These calculated values have been blurred a little, so none is exact

Crystal, Space group, Case, Theory, Result
β-Ga2O3, C2/m, Fe occupying one Ga site in the first coordination shell of one Li atom in place of a host Ga atom, approximate HSE06, stabilization energy of the pair in Fe_Ga(0) + Li_Ga(-1) → Fe_Ga–Li_Ga(-1) 0.31 eV
bixbyite In2O3, -, C substituting for O adjacent to substitutional Sn on the In site, approximate HSE06, defect-pair binding energy for C_O(+2) + Sn_In(+1) + e⁻ → C_O–Sn_In(+2) 0.24 eV
wurtzite GaN, -, Ge_Ga-H_i pair, approximate HSE06, pair binding energy for a Fermi level at the conduction band's bottom 1.07 eV
baddeleyite (ZrO2), -, Al_Zr-La_Zr pair, approximate HSE06, stabilization energy of the pair in Al_Zr(-1) + La_Zr(-1) → Al_Zr–La_Zr(-2) 0.78 eV